Machine-learning estimates for possibly hypothetical materials.

## Ba3BeInP5 [Pnma]
ML-r²SCAN+rVV10 results
mean electron mass: 0.6 m_e

## Na3Pr2YO6 [C2/m]
ML-r²SCAN+rVV10 results
mean electron mass: 0.8 m_e

## RaNbBiRuO₈ [No. 156]
ML-r²SCAN results
mean electron mass: 5 m_e

## ZnP₂O₈ [No. 15]
ML-r²SCAN+U results
mean electron mass: 7 m_e

## AuVO4 [P-3c1]
ML-r²SCAN results
mean electron mass: 2.1 m_e

## Sr₂O(O₃) [No. 63]
ML-r²SCAN results
mean electron mass: 0.8 m_e

## SrSiF6 [R-3]
ML-r²SCAN results
mean electron mass: 0.6 m_e

## Sr₃HfH₄Br₃F₉ [No. 14]
ML-r²SCAN results
mean electron mass: 7 m_e

## Tl₄SiSe₇ [No. 7]
ML-r²SCAN+rVV10 results
mean electron mass: 0.6 m_e

## LiCo₂O₄ [No. 15]
ML-r²SCAN+U results
mean electron mass: 8 m_e

## YB5O9 [P21/c]
ML-r²SCAN results
mean electron mass: 4 m_e

## Si₃H₃O₃F₄ [No. 15]
ML-r²SCAN+rVV10 results
mean electron mass: 1.5 m_e

## KLaGe(CN₂)₄ [No. 18]
ML-r²SCAN results
mean electron mass: 2.0 m_e

## LaNd₂PaO₇ [No. 63]
ML-r²SCAN results
mean electron mass: 12 m_e

## BaSiN₂ [No. 14]
ML-r²SCAN results
mean electron mass: 0.8 m_e

## ZrTeS₃ [No. 62]
ML-r²SCAN+rVV10 results
mean electron mass: 0.6 m_e

## ScMnO₃ [No. 62]
ML-r²SCAN+U results
mean electron mass: 1.8 m_e

## Pr₃Nd₆Re₃S₁₆O₈ [No. 1]
ML-r²SCAN results
mean electron mass: 5 m_e

## CaCrF₆ [No. 148]
ML-r²SCAN+U results
mean electron mass: 15 m_e

## LiNbSeS [P63mc]
ML-r²SCAN+rVV10 results
mean electron mass: 0.6 m_e

## ZnInRhO4 [Imma]
ML-HSE06 with spin-orbit coupling where it matters, over all directions results
mean electron mass: 0.4 m_e

## Mn₂O(PO₄)₂ [No. 12]
ML-r²SCAN results
mean electron mass: 2.5 m_e

## La₂Y₂Se₃N₂ [No. 2]
ML-r²SCAN results
mean electron mass: 1.0 m_e

## K3Zr7NCl20 [R-3c]
ML-r²SCAN+rVV10 results
mean electron mass: 16 m_e

## P₁₅H₁₅NSe₂ [No. 2]
ML-r²SCAN+rVV10 results
mean electron mass: 2.5 m_e

## C14H16N8O4Pd [P-1]
ML-r²SCAN+rVV10 results
mean electron mass: 8 m_e

## Rb₂LaTe₂Br [No. 164]
ML-r²SCAN+rVV10 results
mean electron mass: 0.8 m_e

## C₁₈H₃₄MgN₄O₁₄ [No. 35]
ML-r²SCAN+rVV10 results
mean electron mass: 11 m_e

## BaZn2N2 [I41/amd]
ML-r²SCAN, without spin-orbit coupling, over all directions results
mean electron mass: 0.4 m_e

## C₇H₅ClN₂O₂ [No. 2]
ML-r²SCAN results
mean electron mass: 6 m_e

## SnFeVO₄ [No. 76]
ML-r²SCAN+U results
mean electron mass: 8 m_e

## TlPbPS₄ [No. 62]
ML-r²SCAN+rVV10 results
mean electron mass: 0.6 m_e